Machine-learning estimates, not calculations

According to ML-DFT-r2SCAN, migration of the nitrogen interstitial in 3C-CSi (F4̄3m) (charge state -2) has a migration barrier of 2.12 eV.
According to ML-predicted DFT-HSE06, Li on Hf's site next to W on Hf's site in HfO2 (Pca21) has a binding energy of the complex (Li_Hf⁺¹ + W_Hf⁺² → (Li_Hf-W_Hf)⁺³, positive means attraction) of 0.12 eV.